Calculated results with some random noise added

| formula | system | theory | result |
|---|---|---|---|
| wurtzite GaN | 1NN complex of the F-on-N substitution with F occupying one N site | approximate HSE06 | stabilization energy of the pair in F_N(+2) + F_N(+2) → F_N–F_N(+4) -1.45 eV |
| silicon | Ge on Si's site next to Te on Si's site | approximate HSE06 | pair binding energy at total charge +1 0.12 eV |